Rough figures, taken from calculations and perturbed at random

Calculations on a defect pair of a C dopant on an O site and an Y dopant on a Hf site (C$_\text{O}$–Y$_\text{Hf}$) in ordered Hf$_{0.5}$Zr$_{0.5}$O$_2$ [Pc] (an ordered alloy) with approximate HSE06 yield a transition level above valence band (-1/-2) of 3.56 eV.
With approximate HSE06, we obtain for a defect pair of a Lu dopant on a Hf site and a Ta dopant on a Hf site (Lu$_\text{Hf}$–Ta$_\text{Hf}$) in monoclinic hafnium(IV) oxide [P2$_1$/c] a binding energy (positive if they attract) (between neutral defects) of 4.41 eV.
With approximate HSE06, we obtain for a defect pair of a Li dopant on a Ga site and a Li dopant on a Ga site (Li$_\text{Ga}$–Li$_\text{Ga}$) in monoclinic gallium sesquioxide a binding energy (positive if they attract) (Li_Ga(-1) + Li_Ga(0) → Li_Ga–Li_Ga(-1)) of 1.37 eV.
With approximate HSE06, we obtain for a defect pair of a Ge dopant on a Si site and a Mg dopant on a Si site (Ge$_\text{Si}$–Mg$_\text{Si}$) in α-quartz silicon(IV) oxide [P3$_2$21] a transition level above valence band (-1/-2) of 3.54 eV.